Estimated by a model fitted to DFT

Calculations on the PtTe₂(0001) [P3̄m1]/SrF₂(110) [Fm3̄m] interface with surrogate r2SCAN+rVV10 (remark: this method failed a lab check: work of separation) yield a work of separation of 0.25 J/m². With surrogate r2SCAN+rVV10, we obtain for Pna21 ZnCl2(010) on F-43m BP(110) a work of separation of 0.56 J/m². Calculations on the WB(001) [I4₁/amd]/K₂PtS₂(001) [Immm] interface with surrogate r2SCAN+rVV10 (remark: this method failed a lab check: work of separation) yield a work of separation of 0.47 J/m². With surrogate r2SCAN+rVV10, we obtain for the YNiBi(110) [F4̄3m]/PbSe(100) [Fm3̄m] interface a work of separation of 1.13 J/m². Calculations on a film of La(111) on HfN(001) with surrogate r2SCAN+rVV10 (remark: this method has passed no lab check, and failed one on pairs that react) yield a work of separation of 2.28 J/m². With surrogate r2SCAN+rVV10, we obtain for the Ti₆O(101̄0) [P3̄1c]/Mo₅Ge₃(100) [I4/mcm] interface a work of separation of 4.6 J/m². Calculations on the GeO₂(100) [P4₂/mnm]/Sc₂Si₂O₇(110) [C2/m] interface with surrogate r2SCAN+rVV10 yield a work of separation of 0.43 J/m². With surrogate r2SCAN+rVV10, we obtain for the BaAl₂O₄(0001) [P6₃22]/NiTiO₃(0001) [R3̄] interface a work of separation of 3.5 J/m². Calculations on the MoO₂(101) [P4₂/mnm]/Sb₂Te₃(0001) [R3̄m] interface with surrogate r2SCAN+rVV10 (remark: this method failed a lab check: work of separation) yield a work of separation of 0.61 J/m². With surrogate r2SCAN+rVV10, we obtain for P6/mmm TaB2(10-11) on R-3m LiPb(11-20) a work of separation of 1.5 J/m². With surrogate r2SCAN+rVV10, we obtain for the Ho(0001) [P6₃/mmc]/AcH₂(111) [Fm3̄m] interface a work of separation of 1.7 J/m². Calculations on a film of Ca(001) on TiN(110) with surrogate r2SCAN+rVV10 (remark: this method has passed no lab check, and failed one on pairs that react) yield a work of separation of 2.52 J/m².